Estimates for ideal, clean interfaces

With ML-estimated r²SCAN+rVV10, we obtain for the Ga(001)/Si(111) interface (remark: this method failed a lab check: work of separation) a work of separation of 1.97 J/m². With ML-estimated r²SCAN+rVV10, we obtain for the BaAg₂(011)/NiSi₃P₄(101) interface (remark: this method failed a lab check: work of separation) a work of separation of 1.56 J/m².